Estimates, from a fitted model

Columns: ML-estimated band-gap energy [eV]; ML-estimated low-frequency dielectric constant; ML-estimated formation enthalpy [eV/atom]
IrO7Sr3Ti is 0.81, 22.2, -2.7
Nd₂Mg₆Sr₃N₈ is 2.32, 21.0, -1.1
SnBeP₂ is 1.63, 11.5, -0.28
AgAlMg₁₀Te₁₀Se₂ is 2.63, 8.6, -1.0
V₃Mg₅O₁₂F is 3.79, 8.3, -2.9
SbMoO₄ is 1.82, 25.7, -1.8
BiSeO₃ is 3.26, 24.4, -1.1
Nd2W0.3S2.7O12 is 4.53, 9.7, -2.4
Ca₀.₅Zn₀.₅O is 4.38, 13.7, -2.5
Al0.9384Si0.0816In1.96Ga1.02P4 is 2.18, 11.6, -0.48
Hg₉AgCsI₆O₇ is 2.12, 10.9, -0.60
PrHf3N5 is 1.59, 40.1, -1.9
In₂Ir₄SrSi₄ is 0.32, 28.8, -0.69
Sm₄Ba₃S₉ is 2.72, 18.0, -2.4
Bi₂Sr₃TeO₉ is 2.56, 28.6, -2.1
ZrTiSe₃.₉₅S₀.₀₅ (P2/m) is 0.32, 68, -1.3
Zn0.95Sr0.05O is 3.21, 9.0, -1.9
K₂Gd₂Sb₁.₈₅V₀.₁₅Se₉ is 1.28, 18.5, -1.1
GeSe₁.₃O₀.₇ (P-3m1) is 2.54, 8.6, -0.79
Zr₀.₁₁TeSn₀.₈₉ is 0.25, 142, -0.40
Y₀.₅₉Ho₀.₄₁TaO₄ is 4.94, 17.4, -3.6
Ag₂VKTe₄ is 0.65, 11.5, -0.40
AgIn₀.₉₅Ga₀.₀₅Te₂ (I-42d) is 1.00, 11.0, -0.29
SrBr₁.₉₅Cl₀.₀₅ is 6.35, 7.6, -2.5
Nb₀.₀₃Mo₀.₉₇S₂ is 1.84, 12.6, -1.0
Nd₀.₆Sm₁.₄Be₂GeO₇ is 5.43, 12.9, -3.2
Cd₂Cr₃K₂O₁₂ is 2.30, 7.9, -1.8
Na3Sm(AsS4)2 (C2/c) is 2.24, 10.6, -1.0
HgKAsS₃ is 2.31, 13.9, -0.58
Na2PbP4O12 is 4.97, 11.0, -2.3
Zr0.05TiZn2Si0.95N4 is 3.11, 13.6, -1.0
Ho₂EuLaO₆ is 3.60, 21.5, -3.8